All values below are estimates from a machine-learned model of what the named method would give, not calculations or measurements. Some random noise has been added.

For the Mo₃Si/Ge(100) interface with interstitial sulfur (remark: an idealized interface), surrogate r²SCAN gives the best-site segregation energy (interface minus semiconductor interior) as -2.0 eV.
Surrogate HSE | the In–Cl complex (In_{Ga}–Clᵢ) in alpha-GaN | complex binding energy (neutral defects, positive means attraction) | 1.2 eV
For the binding energy of the complex for neutral defects (> 0 is attractive) of Cl on Ge's site next to F on Ge's site in diamond-cubic Ge (Fd-3m), surrogate HSE yields 2.0 eV.
The E_bind for neutral defects (energy cost of separating the pair) that surrogate HSE assigns to the Ag_Si-S_C complex in 4H-silicon carbide (P63mc, #186) is 3.80 eV.
The pair binding energy (positive means attraction) for neutral pair from neutral constituents obtained with surrogate HSE for the Sn_{Si}-Sn_{Si} associate in Si-I is -0.3 eV.
The binding energy (neutral pair from neutral constituents, energy released on pairing) obtained with surrogate HSE for a defect pair of a N self-interstitial and S at the N position in 2H-aluminum nitride is 3.2 eV.
Note on the Ge–Ca complex (GeLa–CaLa) in rhombohedral AlLaO₃: binding energy of the complex for neutral pair from neutral constituents (positive = bound) with surrogate HSE is 3.73 eV.
The short answer is that the surrogate r²SCAN interfacial segregation energy for a single sulfur atom replacing Si at the Si(111) face beneath a layer of Pt₂Ga₃ (remark: an idealized interface) is -1.4 eV.
